# Machine-learning estimates for known or invented materials

We ran ML-r²SCAN on AuNb7 (space group I4/mmm) and found that its reflectivity for light of wavelength 550 nm is 63.4 %.
We ran ML-r²SCAN on Zn2IrCu2 (space group C2/c) and found that its reflectivity for light of wavelength 550 nm is 58.3 %.
When PuAsCl (space group Immm) is calculated with ML-r²SCAN+rVV10, the reflectivity for light of wavelength 550 nm is 33.6 %.
We ran ML-r²SCAN on KTb3B8Os3Rh2 (space group F-43m) and found that its reflectivity for light of wavelength 550 nm is 44.9 %.